ML estimates for known or invented materials (not first-principles results)

At the ML-r2SCAN+rVV10 level, CsAgCdBr4 (P-3m1) shows an electron effective mass of 0.37 m0. According to ML-DFT (r2SCAN), ZrBe2Ir2Ga2 (R-3m) has a predicted E_gap of 0.00 eV. At the ML-r2SCAN+rVV10 level, a neutral Sb monovacancy (V_Sb) in BAl7Sb8 (F-43m) (Sb-rich) shows a formation energy E_f of 3.44 eV. At the ML-hybrid DFT (HSE06) level, a KMnCP3O10(100) slab (C2/c) (from the bulk band edges) shows an ionisation energy of 6.36 eV.